Sr₈Bi₃SbTe₂ [C2]; ML-r²SCAN+rVV10; static dielectric constant κ: 17.1